# Surrogate-model predictions (not simulated directly)

Crystal; Space group; Method; Remark; Result
ML GaSe/PdTe2; -; ML-r2SCAN+rVV10 with HSE06 band edges; this method failed a lab check; E_c − E_F at the interface 1.32 eV
47.4HfO2·17.8Lu2O3·13.8Ta2O5·21.1TiO2 glass; -; ML-r²SCAN; a learned potential made the glass; static dielectric constant 18.9
Lu3Ga2Al3O12; #230; ML-HSE06; -; ε_inf 3.45
Ga3Hf/a-Al2O3 interface; -; ML-r²SCAN; "a learned potential made the glass; this method failed a lab check"; eWF 4.02 eV